Formula, Symmetry, Theory, Elastic stiffness constant C12 [GPa]
GeS2, Pbam, ML-DFT-r2SCAN, 9